Values estimated by a neural network for known or invented materials (not first-principles results):

[ML-r2SCAN meta-GGA] Ir3Sc on amorphous HfSiO4 (remark: a learned potential made the glass): unrelaxed work of separation = 2.07 J/m²
[ML-r2SCAN meta-GGA] a-SiO2 with a crystalline Ti3WC4 metal gate (remark: a learned potential made the glass): unrelaxed work of separation = 0.67 J/m²
[ML-r2SCAN meta-GGA] a-Al2O3 with a largely disordered LaAu metal gate, with 4.5 interfacial O atoms per nm² (remark: a learned potential made the glass): unrelaxed work of separation = 3.14 J/m²
[ML-r2SCAN meta-GGA] a-ZrO2 with a largely disordered LuTi metal gate (remark: a learned potential made the glass): unrelaxed work of separation = 5.19 J/m²
[ML-r2SCAN meta-GGA] largely disordered MoPt on amorphous HfO2 (remark: a learned potential made the glass): unrelaxed work of separation = 2.84 J/m²
[ML-r2SCAN meta-GGA] a-Al2O3 with a largely disordered Sr3Ir metal gate (remark: a learned potential made the glass): unrelaxed work of separation = 2.75 J/m²
[ML-r2SCAN meta-GGA] a-HfO2 with a Tc3Si metal gate (remark: a learned potential made the glass): unrelaxed work of separation = 2.06 J/m²
[ML-r2SCAN meta-GGA] a-SiO2 with a W3Sn metal gate (remark: a learned potential made the glass): unrelaxed work of separation = 0.24 J/m²
[ML-r2SCAN meta-GGA] crystalline Nb3Ti on amorphous HfO2 with 7 O/nm² between them (remark: a learned potential made the glass): unrelaxed work of separation = 2.73 J/m²
[ML-r2SCAN meta-GGA] a-Al2O3 with a ScRh metal gate (remark: a learned potential made the glass): unrelaxed work of separation = 2.99 J/m²
[ML-r2SCAN meta-GGA] a-ZrO2 with a Re3Ti metal gate (remark: a learned potential made the glass): unrelaxed work of separation = 3.59 J/m²
[ML-r2SCAN meta-GGA] a-ZrO2 with a crystalline Pt3PdC4 metal gate, with 7 interfacial O atoms per nm² (remark: a learned potential made the glass): unrelaxed work of separation = 2.73 J/m²
[ML-r2SCAN meta-GGA] SbSi3 on amorphous SiO2 (remark: a learned potential made the glass): unrelaxed work of separation = 0.45 J/m²
[ML-r2SCAN meta-GGA] a-SiO2 with a crystalline NbN metal gate (remark: a learned potential made the glass): unrelaxed work of separation = 1.10 J/m²
[ML-r2SCAN meta-GGA] W on amorphous ZrO2 (remark: a learned potential made the glass): unrelaxed work of separation = 3.20 J/m²
[ML-r2SCAN meta-GGA] a-Al2O3 with an Y3Ga metal gate (remark: a learned potential made the glass): unrelaxed work of separation = 3.64 J/m²
[ML-r2SCAN meta-GGA] crystalline TaZrN2 on amorphous HfO2 (remark: a learned potential made the glass): unrelaxed work of separation = 1.23 J/m²
[ML-r2SCAN meta-GGA] a-HfO2 with a FeLu metal gate (remark: a learned potential made the glass): unrelaxed work of separation = 3.32 J/m²
[ML-r2SCAN meta-GGA] crystalline V3YN4 on amorphous HfO2 (remark: a learned potential made the glass): unrelaxed work of separation = 2.00 J/m²
[ML-r2SCAN meta-GGA] Pb3Nb on amorphous SiO2 (remark: a learned potential made the glass): unrelaxed work of separation = 0.04 J/m²
[ML-r2SCAN meta-GGA] a-ZrO2 with a Sr3Pd metal gate (remark: a learned potential made the glass): unrelaxed work of separation = 2.66 J/m²
[ML-r2SCAN meta-GGA] a-ZrO2 with a CaPb metal gate (remark: a learned potential made the glass): unrelaxed work of separation = 2.33 J/m²
[ML-r2SCAN meta-GGA] a-HfO2 with a crystalline Be3WN4 metal gate, with 2 interfacial O atoms per nm² (remark: a learned potential made the glass): unrelaxed work of separation = 3.62 J/m²
[ML-r2SCAN meta-GGA] Ta3Co on amorphous ZrO2 (remark: a learned potential made the glass): unrelaxed work of separation = 3.64 J/m²
[ML-r2SCAN meta-GGA] largely disordered AlZn on amorphous HfO2 (remark: a learned potential made the glass): unrelaxed work of separation = 2.06 J/m²
[ML-r2SCAN meta-GGA] ScSb on amorphous Al2O3 (remark: a learned potential made the glass): unrelaxed work of separation = 1.52 J/m²
[ML-r2SCAN meta-GGA] a-HfO2 with a Pt3Os metal gate, with 7 interfacial O atoms per nm² (remark: a learned potential made the glass): unrelaxed work of separation = 2.14 J/m²
[ML-r2SCAN meta-GGA] a-ZrO2 with a Sn metal gate (remark: a learned potential made the glass): unrelaxed work of separation = 0.48 J/m²
[ML-r2SCAN meta-GGA] a-Al2O3 with a crystalline CaC metal gate, with 4.5 interfacial O atoms per nm² (remark: a learned potential made the glass): unrelaxed work of separation = 2.55 J/m²
[ML-r2SCAN meta-GGA] a-HfO2 with a W3In metal gate (remark: a learned potential made the glass): unrelaxed work of separation = 0.95 J/m²
[ML-r2SCAN meta-GGA] a-Al2O3 with a crystalline MoZrC2 metal gate (remark: a learned potential made the glass): unrelaxed work of separation = 1.31 J/m²
[ML-r2SCAN meta-GGA] a-HfO2 with a Ba3Ta metal gate, with 2 interfacial O atoms per nm² (remark: a learned potential made the glass): unrelaxed work of separation = 2.66 J/m²